Estimated by a model fitted to DFT

| compound | space group | system | theory | result |
|---|---|---|---|---|
| wurtzite AlN | P63mc | Be on Al's site next to In on Al's site | ML-predicted DFT-HSE06 | binding energy (positive if they attract) (Be_Al(-1) + In_Al(0) → Be_Al–In_Al(-1)) 0.08 eV |
| alpha-Al$_{2}$O$_{3}$ | R-3c | N–Sr defect pair (N$_{\mathrm{O}}$–Sr$_{\mathrm{Al}}$) | surrogate DFT-HSE06 | binding energy (positive if they attract) (N_O(0) + Sr_Al(-1) → N_O–Sr_Al(-1)) 0.26 eV |
| Si | - | Ge–vacancy pair (Ge$_{\mathrm{Si}}$–Va$_{\mathrm{Si}}$) | ML-DFT-HSE06 | binding energy (positive if they attract) (Fermi level at the conduction band's bottom) 0.39 eV |
| zinc-blende GaAs | F-43m | Sn on Ga's site next to Ta on Ga's site | ML-estimated DFT-HSE06 | binding energy (positive if they attract) (Fermi level at mid-gap) -0.19 eV |
| bixbyite In$_{2}$O$_{3}$ | - | vacancy–Na defect pair (Va$_{\mathrm{In}}$–Na$_{\mathrm{i}}$) | ML-DFT-HSE06 | binding energy (positive if they attract) (Fermi level at mid-gap) 0.83 eV |
| rutile SnO2 | P42/mnm | Ti on Sn's site next to interstitial Ni | surrogate DFT-HSE06 | binding energy (positive if they attract) (Fermi level at the valence band's top) 0.04 eV |
| 2H-MoS$_{2}$ | P6$_{3}$/mmc | Sr–Ti defect pair (Sr$_{\mathrm{Mo}}$–Ti$_{\mathrm{Mo}}$) | ML-predicted DFT-HSE06 | binding energy (positive if they attract) (Sr_Mo(0) + Ti_Mo(0) → Sr_Mo–Ti_Mo(0)) 0.98 eV |
| low quartz (SiO$_{2}$) | - | As–Cu defect pair (As$_{\mathrm{O}}$–Cu$_{\mathrm{i}}$) | ML-DFT-HSE06 | binding energy (positive if they attract) (between neutral defects) 4.62 eV |
| zinc-blende InP | F-43m | Se on P's site next to Y on In's site | ML-estimated DFT-HSE06 | binding energy (positive if they attract) (between neutral defects) 0.08 eV |
| baddeleyite-type HfO$_{2}$ | - | Nb–Ti defect pair (Nb$_{\mathrm{Hf}}$–Ti$_{\mathrm{Hf}}$) | ML-predicted DFT-HSE06 | binding energy (positive if they attract) (Nb_Hf(-1) + Ti_Hf(-2) → Nb_Hf–Ti_Hf(-3)) -0.35 eV |
| monoclinic Ga$_{2}$O$_{3}$ | - | La–Be defect pair (La$_{\mathrm{Ga}}$–Be$_{\mathrm{i}}$) | ML-predicted DFT-HSE06 | binding energy (positive if they attract) (La_Ga(0) + Be_i(0) → La_Ga–Be_i(0)) 0.22 eV |
| diamond-cubic Ge | Fd-3m | In on Ge's site next to interstitial Cu | ML-DFT-HSE06 | binding energy (positive if they attract) (In_Ge(-1) + Cu_i(+1) → In_Ge–Cu_i(0)) 0.37 eV |
| 4H-SiC | - | Ga–S defect pair (Ga$_{\mathrm{C}}$–S$_{\mathrm{C}}$) | ML-estimated DFT-HSE06 | binding energy (positive if they attract) (Ga_C(0) + S_C(+2) → Ga_C–S_C(+2)) 0.24 eV |
| monoclinic ZrO$_{2}$ | - | Al–Mn defect pair (Al$_{\mathrm{Zr}}$–Mn$_{\mathrm{Zr}}$) | ML-estimated DFT-HSE06 | binding energy (positive if they attract) (Al_Zr(-1) + Mn_Zr(-3) → Al_Zr–Mn_Zr(-4)) -0.2 eV |
| CdTe | - | K–N defect pair (K$_{\mathrm{Cd}}$–N$_{\mathrm{Te}}$) | ML-estimated DFT-HSE06 | binding energy (positive if they attract) (between neutral defects) 0.25 eV |
| hexagonal La2O3 | P-3m1 | C on O's site next to Cu on La's site | estimated DFT-HSE06 | binding energy (positive if they attract) (C_O(+6) + Cu_La(-2) → C_O–Cu_La(+4)) 3.62 eV |
| zinc-blende AlAs | F-43m | Ga on Al's site next to Zn on Al's site | estimated DFT-HSE06 | binding energy (positive if they attract) (Ga_Al(0) + Zn_Al(-1) → Ga_Al–Zn_Al(-1)) -0.01 eV |
| C | Fd-3m | interstitial N next to interstitial O | ML-predicted DFT-HSE06 | binding energy (positive if they attract) (Fermi level at mid-gap) 2.36 eV |
| wurtzite ZnO | P63mc | In on Zn's site next to Ta on Zn's site | estimated DFT-HSE06 | binding energy (positive if they attract) (Fermi level at the valence band's top) -1.28 eV |
| GaSb | - | Mg–Mn defect pair (Mg$_{\mathrm{Ga}}$–Mn$_{\mathrm{Ga}}$) | surrogate DFT-HSE06 | binding energy (positive if they attract) (Mg_Ga(-1) + Mn_Ga(-1) → Mg_Ga–Mn_Ga(-2)) -0.19 eV |
| monoclinic ZrHfO$_{4}$ | Pc | Re–F defect pair (Re$_{\mathrm{Hf}}$–F$_{\mathrm{i}}$), an ordered alloy | ML-predicted DFT-HSE06 | binding energy (positive if they attract) (Re_Hf(-2) + F_i(-1) → Re_Hf–F_i(-3)) -0.01 eV |
| GaP | - | Se–Sn defect pair (Se$_{\mathrm{P}}$–Sn$_{\mathrm{Ga}}$) | estimated DFT-HSE06 | binding energy (positive if they attract) (Se_P(+1) + Sn_Ga(+1) + 2 e⁻ → Se_P–Sn_Ga(0)) 0.06 eV |
| CuAu-I ordered GaInAs$_{2}$ | - | Cd–Li defect pair (Cd$_{\mathrm{Ga}}$–Li$_{\mathrm{Ga}}$), an ordered alloy | ML-DFT-HSE06 | binding energy (positive if they attract) (Cd_Ga(-1) + Li_Ga(0) + h⁺ → Cd_Ga–Li_Ga(0)) 0.25 eV |
| MgO | Fm-3m | interstitial Be next to interstitial H | ML-estimated DFT-HSE06 | binding energy (positive if they attract) (between neutral defects) 2.51 eV |